Q: What does ML-r2SCAN+rVV10 give for AuNp2I8 (space group P-1)?
A: The reflectance at the dip minimum is 17.1 %.

Q: What does ML-r2SCAN give for tetragonal HfTiNi2 (space group P4/mmm)?
A: The reflectance at the dip minimum is 39.5 %.

Task: estimate the ML-r2SCAN result for rhombohedral Sc4Fe2PtZn (space group R-3m).
Answer: reflectance at the dip minimum 39.4 %

Task: estimate the ML-r2SCAN result for La2ZnSc (space group Fm-3m).
Answer: reflectance at the dip minimum 58.3 %

Task: estimate the ML-r2SCAN result for AcMo2Si2C (space group P4/mmm).
Answer: reflectance at the dip minimum 45.1 %

Task: estimate the ML-r2SCAN result for tetragonal Y2PdCu4Ge3 (space group P-4m2).
Answer: reflectance at the dip minimum 39.4 %

Q: What does ML-r2SCAN give for MgZrHf11 (space group C2/m)?
A: The reflectance at the dip minimum is 51.3 %.

Task: estimate the ML-r2SCAN result for orthorhombic Ti14In9SiRu5 (space group Pbam).
Answer: reflectance at the dip minimum 49.2 %

Q: What does ML-r2SCAN give for HfCoCrGa (space group F-43m)?
A: The reflectance at the dip minimum is 43.7 %.

Task: estimate the ML-r2SCAN result for tetragonal La2Rh4ZnP3 (space group P-4m2).
Answer: reflectance at the dip minimum 43.6 %

Q: What does ML-r2SCAN give for PtScMg2 (space group P4/mmm)?
A: The reflectance at the dip minimum is 41.1 %.

Q: What does ML-r2SCAN give for tetragonal Y5Ir4Ag (space group P4/mmm)?
A: The reflectance at the dip minimum is 31.1 %.

Task: estimate the ML-r2SCAN result for hexagonal CaRh3Au2 (space group P-6m2).
Answer: reflectance at the dip minimum 57.4 %

Q: What does ML-r2SCAN give for tetragonal Mg3Mn3Ge4BOs (space group P4/nmm)?
A: The reflectance at the dip minimum is 42.8 %.

Q: What does ML-r2SCAN give for Y4Cu2GaZn (space group R-3m)?
A: The reflectance at the dip minimum is 40.0 %.

Task: estimate the ML-r2SCAN result for rhombohedral Sr3Zn3AgBiPd4Au (space group R3m).
Answer: reflectance at the dip minimum 42.6 %

Task: estimate the ML-r2SCAN+rVV10 result for KAs2 (space group P6/mmm).
Answer: reflectance at the dip minimum 18.9 %

Task: estimate the ML-r2SCAN+rVV10 result for HfGe4Bi5 (space group Cc).
Answer: reflectance at the dip minimum 60.0 %

Task: estimate the ML-r2SCAN result for cubic CuAgSn (space group F-43m).
Answer: reflectance at the dip minimum 35.9 %

Q: What does ML-r2SCAN give for tetragonal TiRhIrIn (space group I-4m2)?
A: The reflectance at the dip minimum is 50.4 %.

Task: estimate the ML-r2SCAN result for orthorhombic Y10MgNi6SnIr6 (space group Amm2).
Answer: reflectance at the dip minimum 49.5 %

Q: What does ML-r2SCAN give for ZnSr4Al9 (space group R-3m)?
A: The reflectance at the dip minimum is 56.4 %.

Task: estimate the ML-r2SCAN result for monoclinic Sr2AuGeSn2 (space group Cm).
Answer: reflectance at the dip minimum 47.3 %

Q: What does ML-r2SCAN give for Ti2Co12CuSi4Ge11 (space group Cmcm)?
A: The reflectance at the dip minimum is 42.3 %.

Q: What does ML-r2SCAN give for orthorhombic CaZn5Pd2 (space group Immm)?
A: The reflectance at the dip minimum is 59.3 %.

Q: What does ML-r2SCAN give for tetragonal CaAu2Sn2 (space group P4/nmm)?
A: The reflectance at the dip minimum is 47.3 %.

Task: estimate the ML-r2SCAN result for tetragonal Ca2Cr (space group P4/mmm).
Answer: reflectance at the dip minimum 44.2 %

Task: estimate the ML-r2SCAN+rVV10 result for GdNi2As2 (space group I4/mmm).
Answer: reflectance at the dip minimum 41.0 %

Task: estimate the ML-r2SCAN result for hexagonal Ca3IrIn3Ag2 (space group P-62m).
Answer: reflectance at the dip minimum 46.5 %

Task: estimate the ML-r2SCAN result for tetragonal LaMg4Cu5 (space group P4/mmm).
Answer: reflectance at the dip minimum 67.5 %

Task: estimate the ML-r2SCAN result for cubic TiRuRhZn (space group F-43m).
Answer: reflectance at the dip minimum 49.1 %

Q: What does ML-r2SCAN give for orthorhombic Zr6NbPd5 (space group Immm)?
A: The reflectance at the dip minimum is 40.3 %.